# Output of a DFT surrogate for possibly hypothetical materials

According to ML-r²SCAN+rVV10, YInSe2 (R-3m) has a static relative permittivity of 33.

According to ML-r2SCAN, Ba₆O₂₄Sb₃Sc₇ (P6₃mc) has a static relative permittivity of 20.

According to ML-r²SCAN+U+rVV10 and HSE06, Cl₄In₂Mn (Pbam) has a static relative permittivity of 19.

At the ML-r²SCAN and r²SCAN+rVV10 level, lithium formate monohydrate (CH₃LiO₃) shows a static relative permittivity of 3.9.

According to ML-r2SCAN, Be₂HgTe₃ (Cc) has a static relative permittivity of 12.

According to ML-r²SCAN and HSE06, LaMo₂O₈Rb (P2/c) has a static relative permittivity of 10.

At the ML-r²SCANh level, PaSe₄Y (R3̄m) shows a static relative permittivity of 23.

At the ML-PBEsol+U level, C₁₂H₂₂F₃OP (Cc) shows a static relative permittivity of 3.6.